# Learned estimates of DFT results for materials that may not exist

compound; space group; case; functional; remark; result
YBiO3; R3c; F on O's site, in the growth that favours it most; ML-r2SCAN with HSE06 band edges; further charges may be stable; formation energy with Fermi level in mid gap 0.4 eV
Zr2Ba3O7; I4/mmm; nitrogen substituting for oxygen, at the chemical potential limit most favorable to the defect; ML-r2SCAN with HSE06 band edges; further charges may be stable; formation energy with Fermi level in mid gap 1.5 eV
tin monosulfide; P2_1/m; chlorine substituting for sulfur, at the chemical potential limit most favorable to the defect; ML-r2SCAN+rVV10 with HSE06 band edges; further charges may be stable; formation energy with Fermi level in mid gap 0.4 eV
osmium disilicide; Cmce; interstitial hydrogen; an ML model of the study of a defect (r2SCAN, against HSE06's band edges); further charges may be stable; defect's formation energy in mid-gap, under the growth that favours it 1.4 eV
ZnCdSi2P4; I-4; niobium substituting for silicon, at the chemical potential limit most favorable to the defect; ML-r2SCAN with HSE06 band edges; further charges may be stable; formation energy with Fermi level in mid gap 2.2 eV
RaSr2P2; P-3m1; P vacancy, in the growth that favours it most; ML-r2SCAN+rVV10 with HSE06 band edges; further charges may be stable; formation energy with Fermi level in mid gap 0.5 eV
Zn11PbS12; C2; gallium substituting for sulfur, at the chemical potential limit most favorable to the defect; ML-r2SCAN+rVV10 with HSE06 band edges; further charges may be stable; formation energy with Fermi level in mid gap 3.2 eV
TaMgLaSrO6; Pc; fluorine substituting for oxygen, at the chemical potential limit most favorable to the defect; ML-r2SCAN with HSE06 band edges; further charges may be stable; formation energy with Fermi level in mid gap -0.7 eV
Sr5P8; C2/m; germanium substituting for phosphorus, at the chemical potential limit most favorable to the defect; ML-r2SCAN+rVV10 with HSE06 band edges; further charges may be stable; formation energy with Fermi level in mid gap 0.2 eV
PbBeP2; I-42d; thallium substituting for lead; an ML model of the study of a defect (r2SCAN, against HSE06's band edges); further charges may be stable; defect's formation energy in mid-gap, under the growth that favours it 0.6 eV
SiSeS; P21/c; W on Si's site; an ML model of the study of a defect (r2SCAN+rVV10, against HSE06's band edges); further charges may be stable; defect's formation energy in mid-gap, under the growth that favours it 2.8 eV
BaLa2Al2TiO9; P3c1; interstitial Ag; an ML model of the study of a defect (r2SCAN, against HSE06's band edges); further charges may be stable; defect's formation energy in mid-gap, under the growth that favours it 7.1 eV